# Learned estimates of DFT results for possibly hypothetical materials (not first-principles results)

When BaScAs3Rh3Se6 (P2_1, No. 4) is calculated with ML-DFT (r2SCAN) (remark: without LO-TO splitting), the highest phonon wavenumber at q = 0 (without LO–TO splitting) is 303 cm⁻¹. When K2SnO2 (P212121) is calculated with ML-DFT (r2SCAN), the ε_inf is 3.49. We ran ML-r2SCAN+rVV10 with HSE06 band edges on the Ru (0001)/h-BN monolayer junction (remark: this method failed a lab check) and found that its Schottky barrier to the conduction band is 2.88 eV. When amorphous Si18.5Y12.1Sr7.2O62.3 is calculated with ML-DFT (r2SCAN) (remark: a learned potential made the glass), the per-atom formation energy is -3.32 eV atom⁻¹.